Estimates, from a fitted model

# ML-estimated band-gap energy [eV]; ML-estimated heat conductivity [W m⁻¹ K⁻¹]; ML-estimated bulk modulus [GPa]
Pd0.8Pt0.2InS3: 1.2 3.6 60
LaGeTeO: 1.1 2.4 57
PbICl (lead chloride iodide): 3.1 0.50 24.9
Ba0.11Sr0.89ZrO3: 5.5 3.9 153
Ba2La0.9Mg0.1GeN: 0.31 0.79 46.1
ReSr2O4 (#139): 0.9 5.8 144
Zn0.9399Cd0.06O: 3.0 16 137
HgDy2Te4 (#227): 0.66 0.8 46.9
CdPrRbSe3: 2.4 0.9 25.8
K0.96Rb0.04MgP: 1.9 3.9 33.6
Ba0.3Sr2.7F3BiS3 (#12): 1.9 1.1 54
AgP3PdO9: 2.3 3.2 45.2
RbSnBr2Cl: 2.4 0.48 16.7
BiHgRbS3: 1.8 0.45 24.4
K2Ni0.08O1.92: 1.8 1.5 32.3
La0.94Y0.06N: 1.5 3.0 118